ML-r²SCAN+rVV10 predicts that Fm-3m PaN(110) on P2<sub>1</sub>3 RuGe(110) has a minimum distance across the interface d<sub>min</sub> of 2.33 angstrom.

ML-r²SCAN+rVV10 gives Fm-3m TaN(100) on C2/c BiVO<sub>4</sub>(11-1), fit 4 a minimum distance across the interface d<sub>min</sub> of 1.96 angstrom.

ML-r²SCAN+rVV10 gives Pnma SrSnO<sub>3</sub>(010) on Pnma CsPbBr<sub>3</sub>(010), fit 2 a minimum distance across the interface d<sub>min</sub> of 2.39 angstrom.

ML-r²SCAN+rVV10 predicts that Pm-3m NdB6(111) on P21/c Ag2SiS3(001) has a minimum distance across the interface d<sub>min</sub> of 2.26 angstrom.

ML-r²SCAN+rVV10 gives P4<sub>2</sub>/mnm TaO<sub>2</sub>(100) on Pnma TaVO<sub>5</sub>(100) a minimum distance across the interface d<sub>min</sub> of 1.93 angstrom.

ML-r²SCAN+rVV10 predicts that C2/m Al<sub>2</sub>O<sub>3</sub>(100) on Fd-3m Si(110), fit 2 has a minimum distance across the interface d<sub>min</sub> of 2.38 angstrom.

ML-r²SCAN+rVV10 predicts that Cm ScAl<sub>3</sub>N<sub>4</sub>(010) [wurtzite (11-20)] on R-3c Ga<sub>2</sub>O<sub>3</sub>(0001) has a minimum distance across the interface d<sub>min</sub> of 1.85 angstrom.

ML-r²SCAN+rVV10 gives Pm-3m RbCaF<sub>3</sub>(110) on Fm-3m BaTe(100) a minimum distance across the interface d<sub>min</sub> of 2.58 angstrom.

ML-r²SCAN+rVV10 predicts that Pnma CaZrO<sub>3</sub>(001) on I-42d CuGaTe<sub>2</sub>(110) has a minimum distance across the interface d<sub>min</sub> of 1.87 angstrom.

ML-r²SCAN+rVV10 predicts that Pm-3m KMgF<sub>3</sub>(100) on F-43m AlSb(100), fit 2 has a minimum distance across the interface d<sub>min</sub> of 1.80 angstrom.

ML-r²SCAN+rVV10 gives Cmcm YSi(010) on P-4m2 CdZnTe<sub>2</sub>(112) [zincblende (110)] a minimum distance across the interface d<sub>min</sub> of 2.59 angstrom.

ML-r²SCAN+rVV10 predicts that Pm-3m Ti<sub>3</sub>InN(100) on R-3 MgPSe<sub>3</sub>(0001) has a minimum distance across the interface d<sub>min</sub> of 2.42 angstrom.